Estimated by a model fitted to DFT

Calculations on Pm-3m Rb3AuO(100) on I-42d SiO2(001) with estimated r²SCAN+rVV10 yield a work of separation of 1.4 J/m².
With estimated r²SCAN+rVV10, we obtain for tetragonal TiAlN2(001) [rock salt (100)] with a fcc Cu(111) overlayer a work of separation of 2.3 J/m².
Calculations on NiAl(110) on Ga-ended Ti2GaC(0001) (211 MAX structure) with estimated r²SCAN+rVV10 (remark: this method has passed no lab check, and failed one on pairs that react) yield a work of separation of 2.8 J/m².
Calculations on cubic FeSi(100) with a rutile RuO2(110) overlayer with estimated r²SCAN+rVV10 (remark: this method failed a lab check: work of separation) yield a work of separation of 2.9 J/m².
Calculations on cubic Sc2O3(100) with a fcc Cu(100) overlayer with estimated r²SCAN+rVV10 (remark: this method failed a lab check: work of separation) yield a work of separation of 1.2 J/m².
With estimated r²SCAN+rVV10, we obtain for monoclinic PbTi3O7(100) with a cubic MgPd(111) overlayer (remark: this method failed a lab check: work of separation) a work of separation of 1.5 J/m².
Calculations on Pbcn CaNb2O6(100) on Pnma LaInO3(110) with estimated r²SCAN+rVV10 yield a work of separation of 1.6 J/m².
With estimated r²SCAN+rVV10, we obtain for orthorhombic GeS(100) with a β-NaN3(01-12) overlayer a work of separation of 0.3 J/m².
With estimated r²SCAN+rVV10, we obtain for rhombohedral RbHoS2(0001) with a tetragonal Hf2Si(211) overlayer (remark: this method failed a lab check: work of separation) a work of separation of 0.3 J/m².
Calculations on hexagonal V2AlC(0001) with a C49 ZrSi2(001) overlayer with estimated r²SCAN+rVV10 yield a work of separation of 4.3 J/m².
Calculations on orthorhombic SrBi2Ta2O9(100) with a cubic YbHg(100) overlayer with estimated r²SCAN+rVV10 (remark: this method failed a lab check: work of separation) yield a work of separation of 2.7 J/m².
With estimated r²SCAN+rVV10, we obtain for cubic RbGeI3(100) with a tetragonal BaZrN2(001) overlayer a work of separation of 0.3 J/m².